Estimated by a model fitted to DFT

With surrogate r²SCAN+rVV10, we obtain for hexagonal SrPd5 (11-21) grown on orthorhombic Ca2Ge (001) (remark: this method failed a lab check: work of separation) a work of separation of 2.3 J m-2.
With surrogate r²SCAN+rVV10, we obtain for L21 Co2MnAl (111) grown on orthorhombic Ru5Si3 (010) a work of separation of 4.8 J m-2.
Calculations on body-centered tetragonal In (110) grown on cubic CdTe (100) with surrogate r²SCAN+rVV10 (remark: this method failed a lab check: work of separation) yield a work of separation of 0.5 J m-2.
With surrogate r²SCAN+rVV10, we obtain for the CuZn (110)/LiAlO2 (100) interface (remark: this method failed a lab check: a work of adhesion's change between two substrates) a work of separation of 0.5 J m-2.
With surrogate r²SCAN+rVV10, we obtain for hexagonal WC (10-10) grown on perovskite LaLuO3 (100) (remark: this method failed a lab check: work of separation) a work of separation of 1.8 J m-2.
With surrogate r²SCAN+rVV10, we obtain for cubic ZrC (100) grown on tetragonal Hf2Ge (211) a work of separation of 2.4 J m-2.
Calculations on Cmcm HfGe2(010) on Pm-3m YPd3(100) with surrogate r²SCAN+rVV10 yield a work of separation of 3.4 J m-2.
Calculations on hexagonal PtSb (10-11) grown on fcc Al (110) with surrogate r²SCAN+rVV10 yield a work of separation of 2.9 J m-2.
With surrogate r²SCAN+rVV10, we obtain for C15 YRh2 (111) grown on cubic Sc3InN (111) a work of separation of 3.2 J m-2.
Calculations on B2 VTc (111) grown on tetragonal HfO2 (100) with surrogate r²SCAN+rVV10 (remark: this method failed a lab check: work of separation) yield a work of separation of 2.6 J m-2.
With surrogate r²SCAN+rVV10, we obtain for MAX-phase Zr2InN (10-10) grown on orthorhombic W2C (010) a work of separation of 3 J m-2.
Calculations on cubic NdSe (100) grown on tetragonal V8N (110) with surrogate r²SCAN+rVV10 yield a work of separation of 2.4 J m-2.